Surrogate-model predictions

Calculations on Fd-3m Bi2Ir2O7(100) on Fd-3m Ca2Ta2O7(100) with surrogate r2SCAN+rVV10 (remark: this method failed a lab check: work of separation) yield a separation work of 1.66 J/m².
With surrogate r2SCAN+rVV10, we obtain for Sn(100)/GeO2(100) (rutile structure) (remark: this method failed a lab check: a work of adhesion's change between two substrates) an ideal work of separation (W_sep) of 0.44 J/m².
With surrogate r2SCAN+rVV10, we obtain for the Pn-3m SiC2N4(100)/Fm-3m NaBr(100) interface a separation work of 0.31 J/m².
With surrogate r2SCAN+rVV10, we obtain for the Fm-3m ZrO2(111)/P-31m InSiTe3(0001) interface a separation work of 0.31 J/m².
Calculations on the Pbcn Mo2C(111)/P6/mmm YSi2(10-11) interface with surrogate r2SCAN+rVV10 yield a separation work of 2.88 J/m².
Calculations on the Pm-3m AuZn(110)/I-42d AgAlTe2(110) interface with surrogate r2SCAN+rVV10 (remark: this method failed a lab check: work of separation) yield a separation work of 0.94 J/m².
Calculations on the P4mm BaTiO3(110)/P3_221 SiO2(10-11) interface with surrogate r2SCAN+rVV10 yield a separation work of 2.43 J/m².
Calculations on Cmcm HfTe5(010) on I-42d CuPN2(100) with surrogate r2SCAN+rVV10 (remark: this method failed a lab check: work of separation) yield a separation work of 0.47 J/m².
With surrogate r2SCAN+rVV10, we obtain for Li(110) on LaScO3(001) (orthorhombic perovskite structure) (remark: this method failed a lab check: a work of adhesion's change between two substrates) an ideal work of separation (W_sep) of 1.14 J/m².
With surrogate r2SCAN+rVV10, we obtain for the P6_3/m Si3N4(10-10)/R-3m NaInSe2(10-14) interface a separation work of 1.23 J/m².
Calculations on Ir(111)/Mo2B(101) (CuAl2 type) with surrogate r2SCAN+rVV10 (remark: this method has passed no lab check, and failed one on pairs that react) yield an ideal work of separation (W_sep) of 5.18 J/m².
With surrogate r2SCAN+rVV10, we obtain for the P6_3/mmc Ti3AlC2(0001)/P-42_1m BaTe3(100) interface (remark: this method failed a lab check: work of separation) a separation work of 3.26 J/m².
Calculations on the Pm-3m TiIr3(110)/Fm-3m Rh2P(110) interface with surrogate r2SCAN+rVV10 yield a separation work of 4.59 J/m².
Calculations on the R-3m Y2C(0001)/Pnma Sr2Ge(010) interface with surrogate r2SCAN+rVV10 (remark: this method failed a lab check: work of separation) yield a separation work of 1.37 J/m².
With surrogate r2SCAN+rVV10, we obtain for the Fd-3m LaRh2(110)/Pm-3m TiIr3(110) interface a separation work of 4.88 J/m².
With surrogate r2SCAN+rVV10, we obtain for Im-3m Fe(100) on F-43m TbNiSb(100) (remark: this method failed a lab check: work of separation) a separation work of 2.79 J/m².
Calculations on the P-3m1 Ta2C(0001)/P-62m CaAgP(10-10) interface with surrogate r2SCAN+rVV10 (remark: this method failed a lab check: work of separation) yield a separation work of 3.37 J/m².
With surrogate r2SCAN+rVV10, we obtain for the Imm2 SrSi6N8(010)/Pbcm PbO(100) interface a separation work of 0.42 J/m².
Calculations on Li(110)/KCl(001) (rock salt type) with surrogate r2SCAN+rVV10 (remark: this method failed a lab check: a work of adhesion's change between two substrates) yield an ideal work of separation (W_sep) of 0.27 J/m².
With surrogate r2SCAN+rVV10, we obtain for I4/mmm Tb2O2Te(101) on Pnma SrZnO2(100) a separation work of 1.49 J/m².
With surrogate r2SCAN+rVV10, we obtain for C2 Ni5Ge3(100) on Pm-3n V3Sn(111) a separation work of 4.39 J/m².
Calculations on the R-3m RbLuS2(0001)/P6_3/mmc MoTe2(0001) interface with surrogate r2SCAN+rVV10 yield a separation work of 0.22 J/m².
With surrogate r2SCAN+rVV10, we obtain for P-3m1 Mg3Sb2(0001) on Pnma Sb2S3(100) a separation work of 0.55 J/m².
With surrogate r2SCAN+rVV10, we obtain for Fm-3m TbTe(100) on Im-3m Ir3Ge7(100) a separation work of 1.48 J/m².